* VPd<sub>2</sub>Pt (space group P4/mmm): ML-r2SCAN meta-GGA elastic constant C<sub>12</sub> 165 GPa
* TaGeRhZn (space group Pn-3): ML-r2SCAN meta-GGA elastic constant C<sub>12</sub> 161 GPa